formula & symmetry & theory & density [g/cm³] \\
\hline
rubidium dimolybdate & P$\bar{3}$m1, trigonal & ML-DFT (r2SCAN) & 3.8 \\